These calculated values have been blurred a little, so none is exact

Within approximate HSE06, the Sc_Hf-Li_i complex in monoclinic HfO2 [P21/c] (remark: some electrons of Sc_Hf–Li_i(-1) may be the host's own) is found to have a binding energy (positive if they attract) (Sc_Hf(-1) + Li_i(0) → Sc_Hf–Li_i(-1)) of 0.22 eV.